Machine-learning estimates for materials that may not exist:

Crystal, Functional, Remark, Electron barrier height [eV]
a-Al₀.₇Ta₀.₃O₁.₅₄N₀.₁₇ on 4H-SiC, ML-r2SCAN with hybrid band edges, a learned potential made the glass; this method failed a lab check, 0.55
a-B₀.₈Ba₀.₂S₁.₀₂N₀.₂₅ on 4H-SiC, ML-r2SCAN with hybrid band edges, a learned potential made the glass; this method failed a lab check, 1.48
a-Sc₀.₆B₀.₄O₁.₅ on Si, ML-r2SCAN with hybrid band edges, a learned potential made the glass; this method failed a lab check, 1.98
a-BaSnO₃ on Ge, ML-r2SCAN with hybrid band edges, a learned potential made the glass; this method failed a lab check, 0.83
a-Ge₂Sc₂O₇ on ML MoS₂, ML-r2SCAN with hybrid band edges, a learned potential made the glass; this method failed a lab check, 1.61
a-Ir₀.₉Ti₀.₁O₀.₉₄N₀.₄ on GaN, ML-r2SCAN with hybrid band edges, a learned potential made the glass; this method failed a lab check, 0.58
a-Hf₀.₈Dy₀.₂O₁.₉ on GaN, ML-r2SCAN with hybrid band edges, a learned potential made the glass; this method failed a lab check; 4f levels left out, 1.82
amorphous Al0.6Sr0.4O1.3 on Si, ML-r2SCAN with hybrid band edges, a learned potential made the glass; this method failed a lab check, 1.62
a-Si₀.₆B₀.₄O₁.₈ on Si, ML-r2SCAN with hybrid band edges, a learned potential made the glass; this method failed a lab check, 3.45
a-Si₀.₉Hf₀.₁O₂ on GaAs, ML-r2SCAN with hybrid band edges, a learned potential made the glass; this method failed a lab check, 3.82
a-Hf₀.₇Ta₀.₃O₁.₃₁N₀.₅₆ on GaN, ML-r2SCAN with hybrid band edges, a learned potential made the glass; this method failed a lab check, 0.83
amorphous Al2Ge2O7 on Si, ML-r2SCAN with hybrid band edges, a learned potential made the glass; this method failed a lab check, 0.75
a-B₀.₉Nb₀.₁O₁.₆ on GaN, ML-r2SCAN with hybrid band edges, a learned potential made the glass; this method failed a lab check, 2.73
a-La₀.₈Hf₀.₂O₁.₃₇N₀.₁₅ on GaN, ML-r2SCAN with hybrid band edges, a learned potential made the glass; this method failed a lab check, 1.49
a-Zr₀.₉Zn₀.₁O₁.₉ on 4H-SiC, ML-r2SCAN with hybrid band edges, a learned potential made the glass; this method failed a lab check, 0.33
a-La₀.₅P₀.₅O₁.₇₁N₀.₁₉ on GaN, ML-r2SCAN with hybrid band edges, a learned potential made the glass; this method failed a lab check, 3.11